Surrogate-model predictions:

With ML-DFT (r2SCAN), we obtain for TiO$_2$-Ga$_2$O$_3$-In$_2$O$_3$-SnO$_2$ glass (molar ratio 61.9:19.4:9.7:9) (remark: a learned potential made the glass) a static relative permittivity of 19. With ML-r2SCAN+rVV10, we obtain for HfO$_2$-Nb$_2$O$_5$-La$_2$O$_3$ glass (molar ratio 66.7:18.7:14.7) (remark: a learned potential made the glass) a formation energy E$_f$ of -3.5 eV/atom. Calculations on the Ba$_2$Ag$_3$AuSb$_4$(112) surface (P-4m2) with an ML model of the study of adsorption in HSE06 (starting from r2SCAN's structures) yield a HSE06 ΔE$_{ads}$(H) of 0.0 eV. Calculations on NbRh on AlN(0001) with ML-DFT (r2SCAN) yield an interface energy of 1.9 J/m².